Estimated by a model fitted to DFT

Na(110) [Im$\bar{3}$m] on an Al(111) [Fm$\bar{3}$m] substrate; estimated r2SCAN+rVV10; work of separation W$_{sep}$ 0.88 J/m^2
HoHg(110) [Pm$\bar{3}$m] on a Sr$_{3}$GeO(100) [Pnma] substrate; estimated r2SCAN+rVV10 (remark: this method failed a lab check: work of separation); work of separation W$_{sep}$ 1.28 J/m^2
La$_{3}$TaO$_{7}$(100) [Cmcm] on a CaGeN$_{2}$(001) [I$\bar{4}$2d] substrate; estimated r2SCAN+rVV10; work of separation W$_{sep}$ 1.25 J/m^2
ZrPtGe(001) [Pnma] on an AgCuS(001) [Cmcm] substrate; estimated r2SCAN+rVV10 (remark: this method failed a lab check: work of separation); work of separation W$_{sep}$ 2.62 J/m^2
CuZn(110) in contact with HfO$_{2}$(100) (polar orthorhombic hafnia type); estimated r2SCAN+rVV10 (remark: this method failed a lab check: a work of adhesion's change between two substrates); work of separation W$_{sep}$ 0.96 J/m^2
TaN(10$\bar{1}$0) [P$\bar{6}$2m] on a Ga$_{2}$O$_{3}$(100) [C2/m] substrate; estimated r2SCAN+rVV10 (remark: this method failed a lab check: work of separation); work of separation W$_{sep}$ 2.29 J/m^2
SnSe(100) [Pnma] on a HfS$_{2}$(0001) [P$\bar{3}$m1] substrate; estimated r2SCAN+rVV10; work of separation W$_{sep}$ 0.34 J/m^2
ZrRu(110) [Pm$\bar{3}$m] on a TmTl(111) [Pm$\bar{3}$m] substrate; estimated r2SCAN+rVV10; work of separation W$_{sep}$ 2.78 J/m^2
IrSi(011) [Pnma] on an YSe(100) [Fm$\bar{3}$m] substrate; estimated r2SCAN+rVV10; work of separation W$_{sep}$ 2.11 J/m^2
P42/mnm ZnF2(110) on F-43m AlP(110); estimated r2SCAN+rVV10; work of separation W$_{sep}$ 1.53 J/m^2
TaN(100) [Fm$\bar{3}$m] on a Nb$_{3}$B$_{2}$(110) [P4/mbm] substrate; estimated r2SCAN+rVV10; work of separation W$_{sep}$ 3.97 J/m^2
Th(100) [Fm$\bar{3}$m] on a HfPdSn(100) [F$\bar{4}$3m] substrate; estimated r2SCAN+rVV10 (remark: this method failed a lab check: work of separation); work of separation W$_{sep}$ 2.57 J/m^2
TbHg(110) [Pm$\bar{3}$m] on a BeSe(110) [F$\bar{4}$3m] substrate; estimated r2SCAN+rVV10 (remark: this method failed a lab check: work of separation); work of separation W$_{sep}$ 1.34 J/m^2
MoP(10$\bar{1}$0) [P$\bar{6}$m2] on a Ru$_{2}$Si(010) [Pnma] substrate; estimated r2SCAN+rVV10; work of separation W$_{sep}$ 3.66 J/m^2
InGaAs$_{2}$(112) [P$\bar{4}$m2] [zincblende (110)] on a LiH(100) [Fm$\bar{3}$m] substrate; estimated r2SCAN+rVV10; work of separation W$_{sep}$ 0.45 J/m^2
IrSi(101) [Pnma] on an YSi$_{2}$(10$\bar{1}$1) [P6/mmm] substrate; estimated r2SCAN+rVV10; work of separation W$_{sep}$ 2.55 J/m^2